In(101) on top of LiTaO₃(101̄0) (lithium niobate type) | ML-r2SCAN+rVV10 with HSE06 band edges | electron barrier 1.00 eV
Cd(0001) on top of YF₃(111) (β-YF3 type) | ML-r2SCAN+rVV10 with HSE06 band edges | electron barrier 3.86 eV
Co(0001) on top of SiO₂(101) (α-cristobalite structure) | ML-r2SCAN+rVV10 with HSE06 band edges | electron barrier 3.91 eV
Ta(110) on top of PbWO₄(101) (scheelite type) | ML-r2SCAN+rVV10 with HSE06 band edges | electron barrier 1.28 eV
Ru(0001) on LaInO3(100) (orthorhombic perovskite structure) | ML-r2SCAN+rVV10 with HSE06 band edges | electron barrier 1.50 eV
Sr(111) on top of LiTaO₃(101̄0) (lithium niobate type) | ML-r2SCAN+rVV10 with HSE06 band edges | electron barrier 0.41 eV
Ni(111) on top of C(001) (diamond structure) | ML-r2SCAN+rVV10 with HSE06 band edges | electron barrier 4.44 eV
CuAu(101) on top of LiTaO₃(112̄0) (lithium niobate type) | ML-r2SCAN+rVV10 with HSE06 band edges | electron barrier 1.50 eV
Ta(110) on top of Sn-terminated CaSnO₃(010) (orthorhombic perovskite type) | ML-r2SCAN+rVV10 with HSE06 band edges | electron barrier 0.64 eV
Pd(001) on top of LiTaO₃(101̄0) (lithium niobate type) | ML-r2SCAN+rVV10 with HSE06 band edges | electron barrier 2.06 eV
Zn(0001) on Nb2O5(100) (B-type pentoxide structure) | ML-r2SCAN+rVV10 with HSE06 band edges | electron barrier 0.30 eV
Al(111) on top of SrF₂(110) (fluorite type) | ML-r2SCAN+rVV10 with HSE06 band edges | electron barrier 2.62 eV
Fe(110) on top of KBr(001) (rock salt type) | ML-r2SCAN+rVV10 with HSE06 band edges | electron barrier 1.86 eV
Na(110) on YAlO3(100) (orthorhombic perovskite structure) | ML-r2SCAN+rVV10 with HSE06 band edges | electron barrier 2.27 eV
Re(0001) on HfO2(210) (polar orthorhombic hafnia structure) | ML-r2SCAN+rVV10 with HSE06 band edges | electron barrier 2.53 eV
Au(001) on top of Bi₂O₃(1̄01) (bismite type) | ML-r2SCAN+rVV10 with HSE06 band edges | electron barrier 1.91 eV
Bi(0001) on top of LaInO₃(010) (orthorhombic perovskite type) | ML-r2SCAN+rVV10 with HSE06 band edges | electron barrier 1.57 eV
Pt₃Sn(111) on top of Si-terminated La₂SiO₅(010) (X1 oxyorthosilicate type) | ML-r2SCAN+rVV10 with HSE06 band edges | electron barrier 2.92 eV
Cu₃Au(111) on top of WO₃(1̄01) (monoclinic tungsten trioxide type) | ML-r2SCAN+rVV10 with HSE06 band edges | electron barrier 0.03 eV
Nb(110) on top of CaMoO₄(001) (scheelite type) | ML-r2SCAN+rVV10 with HSE06 band edges | electron barrier 0.56 eV
Pt₃Sn(111) on top of LaGaO₃(100) (orthorhombic perovskite type) | ML-r2SCAN+rVV10 with HSE06 band edges | electron barrier 2.54 eV
Cu(001) on BeO(10−10) (wurtzite structure) | ML-r2SCAN+rVV10 with HSE06 band edges | electron barrier 5.17 eV
Sb(0001) on top of AlF₃(101̄0) (rhombohedral trifluoride type) | ML-r2SCAN+rVV10 with HSE06 band edges | electron barrier 2.19 eV
Rh(001) on top of SnO₂(101) (rutile type) | ML-r2SCAN+rVV10 with HSE06 band edges | electron barrier 0.27 eV
Na(110) on Li2O(110) (antifluorite structure) | ML-r2SCAN+rVV10 with HSE06 band edges | electron barrier 2.68 eV
Cu₃Au(111) on top of BeO(101̄0) (wurtzite type) | ML-r2SCAN+rVV10 with HSE06 band edges | electron barrier 5.48 eV
Pt(111) on top of CaF₂(110) (fluorite type) | ML-r2SCAN+rVV10 with HSE06 band edges | electron barrier 5.62 eV
CuZn(110) on KCl(001) (rock salt structure) | ML-r2SCAN+rVV10 with HSE06 band edges | electron barrier 3.38 eV
Sn(100) on SnO2(110) (rutile structure) | ML-r2SCAN+rVV10 with HSE06 band edges | electron barrier -0.42 eV
Hf(0001) on top of LiF(001) (rock salt type) | ML-r2SCAN+rVV10 with HSE06 band edges | electron barrier 4.86 eV
Ni(001) on top of CaWO₄(001) (scheelite type) | ML-r2SCAN+rVV10 with HSE06 band edges | electron barrier 1.37 eV
TiAl(101) on top of Ti-terminated PbTiO₃(100) (tetragonal perovskite type) | ML-r2SCAN+rVV10 with HSE06 band edges | electron barrier 0.28 eV